Surrogate-model predictions

ML-HSE06 hybrid DFT gives the aluminum vacancy adjacent to a sulfur-for-oxygen substitution in theta-aluminum(III) oxide (space group No. 12) an E_b for S_O⁺² + V_Al⁰ -> (S_O-V_Al)⁺² (> 0 is attractive) of 6.27 eV.